At the ML-DFT-r2SCAN level, amorphous SiO2/HfO2 with an oxide layer of 50% Sc and 50% Ra, at 3.6×10¹⁴ cations/cm² (remark: a learned potential made the glass; this method failed a lab check; the HfO2 is largely crystalline) shows a threshold-voltage change (ΔV_TH) of -0.690 V.